Surrogate-model predictions

Crystal & Symmetry & System & Functional & Remark & Result \\
\hline
β-Si3N4 & - & complex of carbon on the nitrogen site and substitutional selenium on the nitrogen sublattice & ML-predicted HSE06 & shallow levels aren't counted & energy of the 0/-2 transition above the valence band top 5.13 eV \\
SnO2 & - & 0 state of interstitial Ge, rutile & ML-predicted r2SCAN & - & energy barrier for diffusion (excluding formation) 0.81 eV \\
beta-Ga2O3 & C2/m & S_O-Y_Ga pair & surrogate HSE06 & - & binding energy (attraction positive) for S_O(+4) + Y_Ga(0) → S_O–Y_Ga(+4) 0.05 eV \\
4H-SiC & - & Be_Si-Bi_C complex & ML-predicted HSE06 & - & binding energy in the neutral charge state 5.23 eV \\
rutile TiO2 & - & Ca on Ti's site next to N on O's site & estimated HSE06 & shallow levels aren't counted & transition level below conduction band (+2/-3) 1.63 eV \\
zinc-blende GaP & - & nearest-neighbour configuration of Mo occupying one Ga site and interstitial Mn & estimated HSE06 & - & pair binding energy at total charge -1 0.88 eV \\
2H-WS2 & P63/mmc & nearest-neighbour configuration of one Ta atom in place of a host W atom and Ta at a site normally held by W & ML-estimated HSE06 & - & binding energy (positive if they attract) (Ta_W(-1) + Ta_W(-1) → Ta_W–Ta_W(-2)) -0.63 eV \\
wurtzite ZnO & - & Mo_Zn-Zn_i pair & ML-HSE06 & shallow levels aren't counted & transition level above valence band (+5/+4) 0.2 eV \\
zinc-blende GaAs & - & silicon substituting for gallium beside selenium on the arsenic site & surrogate HSE06 & shallow levels aren't counted & (+2/0) level measured from the valence band maximum 1.11 eV \\
zircon-type ZrSiO4 & - & substitutional B on the Si sublattice next to Ca substituting for Si & ML-HSE06 & - & binding energy for B_Si(-1) + Ca_Si(-1) → B_Si–Ca_Si(-2) 0.58 eV \\
HfO2 & Pca21 & single Be atom replacing Hf directly beside one Si atom in place of a host Hf atom & ML-HSE06 & shallow levels aren't counted & 0/-2 charge-state transition energy above the VBM 1.65 eV \\
zinc-blende InP & - & nearest-neighbor pair of Ga substituting for P and a Cl_P substitution & estimated HSE06 & shallow levels aren't counted & distance of the +3/+2 level below the conduction band 1.33 eV \\
diamond cubic Si & Fd-3m & interstitial H next to interstitial vanadium (V, which isn't a vacancy) & ML-predicted DFT-HSE06 & - & pairing energy (neutral pair from neutral constituents, positive means attraction) 2.19 eV \\
tetragonal SrTiO3 & - & nearest-neighbor pair of a Be atom at an interstitial site and C replacing an O atom & surrogate HSE06 & - & binding energy associated with C_O(+4) + Be_i(+2) → C_O–Be_i(+6) -0.13 eV \\
cuprite Cu2O & - & mobile interstitial Ag with charge +2 & ML-r2SCAN & - & migration barrier 0.41 eV \\
CaF2 & Fm-3m & nearest-neighbor pair of a vacancy on the F site and P at a F site & ML-HSE06 & - & binding energy of the pair in charge state +2 0.42 eV \\